# Properties predicted by machine learning (not simulated directly)

cubic Mg2Sn(111) covered by rhombohedral AgScO2(0001) by ML-r2SCAN+rVV10 with HSE06 band edges => valence band offset (AgScO2 relative to Mg2Sn) -2.37 eV
β-ZrMo2O8(20-1) covered by layered perovskite Ca3Ti2O7(100) by ML-r2SCAN+rVV10 with HSE06 band edges => valence band offset (Ca3Ti2O7 relative to ZrMo2O8) 0.84 eV
cubic Rb2S(111) covered by cubic LiBr(100) by ML-r2SCAN+rVV10 with HSE06 band edges => valence band offset (LiBr relative to Rb2S) -3.27 eV
cubic PbS(100) covered by hexagonal CdSe(10-10) by ML-r2SCAN+rVV10 with HSE06 band edges => valence band offset (CdSe relative to PbS) -0.89 eV
tetragonal InGaSb2(001) [zincblende (100)] covered by hexagonal perovskite Ba5Ta4O15(0001) by ML-r2SCAN+rVV10 with HSE06 band edges => valence band offset (Ba5Ta4O15 relative to InGaSb2) -3.75 eV
trigonal CaMg2Sb2(0001) covered by tetragonal BaZrN2(001) by ML-r2SCAN+rVV10 with HSE06 band edges => valence band offset (BaZrN2 relative to CaMg2Sb2) -1.22 eV
cubic CsF(100) covered by orthorhombic Ba3P4(010) by ML-r2SCAN+rVV10 with HSE06 band edges => valence band offset (Ba3P4 relative to CsF) 5.02 eV
rhombohedral Sb2Te3(0001) covered by hexagonal LaSeF(0001) by ML-r2SCAN+rVV10 with HSE06 band edges => valence band offset (LaSeF relative to Sb2Te3) -0.11 eV
tetragonal Ba3SiO5(001) covered by 4H SiC(11-20) by ML-r2SCAN+rVV10 with HSE06 band edges => valence band offset (SiC relative to Ba3SiO5) 0.54 eV
tetragonal CaMoO4(112) covered by tetragonal CdSnP2(110) by ML-r2SCAN+rVV10 with HSE06 band edges => valence band offset (CdSnP2 relative to CaMoO4) 3.35 eV
trigonal CaMg2Sb2(0001) covered by cubic YN(100) by ML-r2SCAN+rVV10 with HSE06 band edges => valence band offset (YN relative to CaMg2Sb2) -1.09 eV
P3221 CaIr2P2(10-10) on Fd-3m Co3O4(110) by ML-r2SCAN+rVV10 with HSE06 band edges => valence band offset (CaIr2P2 relative to Co3O4) 1.86 eV
orthorhombic MgTi2O5(001) covered by Nd2GeO5(10-1) [P21/c] by ML-r2SCAN+rVV10 with HSE06 band edges (remark: 4f levels left out) => valence band offset (Nd2GeO5 relative to MgTi2O5) 0.07 eV
orthorhombic KCuO2(110) covered by monoclinic HfO2(111) by ML-r2SCAN+rVV10 with HSE06 band edges => valence band offset (HfO2 relative to KCuO2) -0.35 eV
hexagonal WSe2(0001) covered by cubic Ca3BiN(110) by ML-r2SCAN+rVV10 with HSE06 band edges => valence band offset (Ca3BiN relative to WSe2) 1.42 eV
grossite CaAl4O7(110) covered by rhombohedral LiNbO3(11-20) by ML-r2SCAN+rVV10 with HSE06 band edges => valence band offset (LiNbO3 relative to CaAl4O7) -0.62 eV